Estimated by a model fitted to DFT

Crystal	Method	Remark	Work of separation per unit area [J m⁻²]
cubic Rh2P(110) on a cubic Ag(100) substrate	surrogate r2SCAN+rVV10	-	2.23
cubic YZn(111) on a trigonal CaCd2As2(10-11) substrate	surrogate r2SCAN+rVV10	this method failed a lab check: work of separation	1.72